Calculated results with some random noise added

formula  system  functional  transition level above valence band (0/-2) [eV]
monoclinic HfO2  extra, interstitial O atom  approximate HSE06  2.29